| Formula | Symmetry | System | Method | Remark | Result |
|---|---|---|---|---|---|
| MnNi2F6 | P-31m | (10-11) slab | ML-DFT (r2SCAN) | - | ionization potential (IP) 6.41 eV |
| Bi-II | - | dilute Au solute | ML-r²SCAN+rVV10 | - | enthalpy of dissolution of the solute from its elemental form 0.47 eV |
| Rb2AuPO4 | Cc | - | ML-DFT (r2SCAN) | - | formation energy from the elements -1.93 eV per atom |
| Nb3ZnRuO6F9 | P-1 | at 300 K | ML-DFT (r2SCAN) | - | isotope-pure lattice thermal conductivity (LTC) 3.5 W m-1 K-1 |
| Nb2MoO7 | P1 | - | ML-r²SCAN+rVV10 | - | estimated E_gap 0.07 eV |
| SrSi(AsO4)2 | C2/m | Li replacing Sr (LiSr) | ML-r²SCAN with HSE06 band edges | further charges may be stable | (0/1−) level relative to the valence band maximum 1.42 eV |
| Zr4InPN2 | P-6m2 | - | ML-DFT (r2SCAN) | - | formation energy from the elements -1.44 eV per atom |
| YCu3Ag6S6 | I-4 | - | ML-r²SCAN+rVV10 | without LO-TO splitting | highest-frequency Γ mode without LO–TO splitting 348 1/cm |
| a-ZrO2 covered by largely disordered La3Sc | - | - | ML-DFT (r2SCAN) | a learned potential made the glass; this method failed a lab check | effective work function 3.52 eV |
| PaTa2B3O12 | I4_1/amd | - | ML-DFT (r2SCAN) | - | high-frequency dielectric constant 4.73 |
| Sr2ZnSi2O7 | P4_2/mnm | - | ML-DFT (r2SCAN) | without LO-TO splitting | highest-frequency Γ mode without LO–TO splitting 1033 1/cm |
| AlBN2 | R-3m | - | ML-hybrid DFT (HSE06) | - | estimated E_gap 4.11 eV |